Machine-learning estimates, not calculations

A Mg(In)-Li(i) pair in bixbyite In2O3 was studied in surrogate DFT-HSE06, where its pairing energy ((Mg(In)-Li(i))^{+} formed from Mg(In)^{0} + Li(i)^{+}, isolated defects minus complex) equals 0.25 eV.
Within ML-predicted DFT-HSE06, migration of the Mn interstitial in 4H-SiC (q=+1) is found to have a migration barrier of 2.95 eV.